Wherever a method is named below, the value is a machine-learned estimate of what it would give, not a calculation or measurement. Some random noise has been added.

Here the relaxed work of separation for the TiN(001)/baddeleyite-type HfO2(111) junction incorporating 0.38 ML of S (remark: this method failed a lab check: a work of adhesion's change between two substrates) is given by ML-estimated r2SCAN+rVV10 as about 0.5 J/m².
The ML-estimated r2SCAN prediction for the work of separation of In(101) in contact with TiSi(001) (FeB structure) across an interface containing C at an areal density of 12.7 nm^-2 (remark: not checked against measurements) is 0.4 J/m2.
With ML-estimated r2SCAN, the work of separation (relaxed separated slabs minus the joined interface, per unit area, with the impurity on its preferred side) for Sb(0001) on Re-ended ReB2(0001) (rhenium diboride structure) with 6.9 atoms of F per square nanometre trapped beneath the film (remark: not checked against measurements) is 0.86 J/m2.
With ML-estimated r2SCAN+rVV10, the relaxed separation work for Ag(001) on Si-ended A15-type V3Si(111) with 5.3e14 atoms/cm² of C where the two meet (remark: this method has passed no lab check, and failed one on pairs that react) is 2.0 J/m².
For the relaxed separation energy per unit area for Cu(111) on HfO2(-111) (baddeleyite structure) with F at a dose of 1.1e15 cm^-2 between them (remark: this method failed a lab check: a work of adhesion's change between two substrates), the ML-estimated r2SCAN+rVV10 value is 1.5 J/m2.
Here the relaxed separation work for the interface between Na(110) and TiO2-ended SrTiO3(001) (cubic perovskite structure) containing a sheet density of 1.3e15 Mg atoms per cm² (remark: this method failed a lab check: a work of adhesion's change between two substrates) is given by ML-estimated r2SCAN+rVV10 as 0.7 J/m2.
Modelling the Nb(110)/rock salt-type MgO(001) interface with F at a coverage of 0.22 ML (remark: not checked against measurements) with ML-estimated r2SCAN, one finds that the interfacial work of separation is about 0.26 J/m².
Next is Ti(0001) bonded to TiB(210) (FeB structure) with 12.8 atoms of N per square nanometre in between (remark: not checked against measurements), where ML-estimated r2SCAN puts the relaxed separation work at 2.9 J/m2.
The relaxed interfacial work of separation for the Ni(001)/X2 oxyorthosilicate-type Y2SiO5(001) interface after the addition of Zr at a coverage of 0.75 ML (remark: not checked against measurements), according to ML-estimated r2SCAN, is about 1.7 J/m2.
Here the work of separation (relaxed separated slabs minus the joined interface, per unit area, with the impurity on its preferred side) for a layer of Au(001) on a substrate of Y2SiO5(-111) (X2 oxyorthosilicate structure) with 4.0e14 atoms/cm² of C sandwiched between them (remark: this method failed a lab check: a work of adhesion's change between two substrates) is given by ML-estimated r2SCAN+rVV10 as 0.5 J/m².
For the relaxed work of separation (cost per unit area of detaching the film, with the impurity on the more favourable face) for NiAl(110) on Ta-ended CuAl2-type Ta2B(001) with Cl impurities at 3.0e14 cm⁻² trapped beneath the film (remark: not checked against measurements), the ML-estimated r2SCAN value is 1.1 J/m2.
With the ML-estimated r2SCAN functional, the work of separation after relaxation for Bi(0001)/Fe2P-type Pd2Si(10-11) with 7.0 Zr atoms per square nanometre between film and substrate (remark: not checked against measurements) works out to 1.8 J/m².
In the case of the Cd(0001)/HfO2(110) (polar orthorhombic hafnia structure) stack with C impurities at 5.5e14 cm⁻² between the layers (remark: this method failed a lab check: a work of adhesion's change between two substrates), the impurity-modified work of separation from ML-estimated r2SCAN+rVV10 is about 1.1 J/m2.
